Task: estimate the ML-HSE06 + SOC result for the ZnMgSe (Zn content 37.5%)–HgCdS (Hg content 37.5%) heterointerface, (001) orientation, at the in-plane lattice constant of InP (remark: this method failed a lab check).
Answer: electron barrier from the first layer into the second -1.37 eV

Task: estimate the ML-hybrid DFT (HSE06) result for NiAs2Se4 [R-3m, #166].
Answer: predicted band gap 0.71 eV

Task: estimate the ML-r2SCAN and r2SCAN+rVV10 result for Cs3Sr35P35 [I4/mmm, #139].
Answer: electronic permittivity 6.88

Task: estimate the ML-DFT (r2SCAN) result for the MgNbO3F (100) surface [C2/m, #12] (from the bulk band edges).
Answer: ionization energy 8.24 eV

Task: estimate the ML-DFT (r2SCAN) result for glassy La-Hf-Zr-O (cation ratio La:Hf:Zr = 63:28:9) (remark: a learned potential made the glass).
Answer: static dielectric constant 24.1

Task: estimate the ML-DFT (r2SCAN) result for Sc2Zn15Al2 [R-3m, #166].
Answer: phonon-limited resistivity at 300 K 17.5 μΩ cm

Task: estimate the ML-DFT (r2SCAN) result for the (001) surface of La2GaSe [P4/mmm].
Answer: work function 3.29 eV

Task: estimate the ML-DFT (r2SCAN) result for a (001) slab of Rb2Hf3O6(O2) [P-1, #2].
Answer: ionization energy 2.98 eV

Task: estimate the ML-hybrid DFT (HSE06) result for a Mg-on-Ba substitution in Ba(OH)I·4H2O [P-1, #2] (remark: further charges may be stable).
Answer: transition level above valence band (+1/0) 1.14 eV

Q: What does ML-DFT (r2SCAN) give for the (10-13) surface of ScTaRu4 [P6/mmm]?
A: The surface energy is 2.41 J/m2.

Q: What does ML-DFT (r2SCAN) give for amorphous Fe85B9Ir6 (remark: a learned potential made the glass)?
A: The formation energy is 0.08 eV/atom.

Q: What does ML-r2SCAN+rVV10 give for cubic KI(100) on top of orthorhombic MgB4(100), lattice match 2 (remark: this method failed a lab check)?
A: The work of separation is 0.40 J/m².

Task: estimate the ML-r2SCAN with hybrid band edges result for amorphous Nd0.6Ta0.4O1.16N0.5 on monolayer MoS2 (remark: a learned potential made the glass; this method failed a lab check; 4f levels left out).
Answer: electron barrier 2.55 eV

Task: estimate the ML-HSE06 + SOC result for Si0.25Ge0.625Sn0.125/Si0.8125Ge0.1875 on Si(110) (remark: this method failed a lab check).
Answer: electron barrier from the first layer into the second 0.20 eV

Task: estimate the ML-r2SCAN+rVV10 result for the interface between Ca(111) and BeO(11−20) (remark: this method failed a lab check).
Answer: work of separation 0.62 J/m²

Task: estimate the ML-DFT (r2SCAN) result for crystalline MoNbN2 on amorphous ZrO2 with 4.5 O/nm² between them (remark: a learned potential made the glass; this method failed a lab check).
Answer: effective work function 4.81 eV

Q: What does ML-r2SCAN+rVV10 give for the interface between Cu(111) and Ti2N(110) (remark: this method failed a lab check)?
A: The work of separation is 3.03 J/m².

Task: estimate the ML-r2SCAN+rVV10 result for CaBi2S4 [R-3m, #166].
Answer: bulk modulus 37.4 GPa

Q: What does ML-HSEsol give for NaTh2P3 [P-3m1]?
A: The predicted band gap is 1.33 eV.

Q: What does ML-r2SCAN with HSE06 band edges give for the TaIr–AlGaAs2(110) interface (remark: this method failed a lab check)?
A: The electron barrier is 0.76 eV.

Task: estimate the ML-r2SCAN+U result for cubic double perovskite Ba2ZnWO6 (remark: without LO-TO splitting).
Answer: top optical phonon 816 cm-1

Task: estimate the ML-PBEsol + SOC result for PtCu5Al2 [P-4m2, #115].
Answer: phonon-limited resistivity at 300 K 7.7 μΩ cm

Q: What does ML-hybrid DFT (HSE06) give for a vanadium-on-Ti substitution in SrTiO3 [P4mm, #99] (remark: further charges may be stable)?
A: The transition level above valence band (+1/0) is 1.75 eV.

Task: estimate the ML-DFT (r2SCAN) result for melt-quenched amorphous titanium-zirconium-yttrium (38 at.% Ti, 32 at.% Zr and 30 at.% Y) (remark: a learned potential made the glass; the modulus is about 15% above a fully relaxed glass's).
Answer: Young's modulus 54 GPa